Formula, Method, Remark, Result
"Si–Y–Al–O–N glass (15.9 at.% Si, 13.4 at.% Y, 11.4 at.% Al, 39.7 at.% O and 19.6 at.% N)", ML-DFT (r2SCAN), a learned potential made the glass, estimated bandgap with tail states 3.44 eV
a-S46Sb37Si17, ML-r²SCAN+D3, a learned potential made the glass, estimated E_g excluding tail states 1.62 eV